# Machine-learning estimates for real and hypothetical materials

Calculations on a (10-10) slab of Gd₅Pt₃ (space group #193) with ML-r²SCAN yield a surface energy of 1.01 J m-2.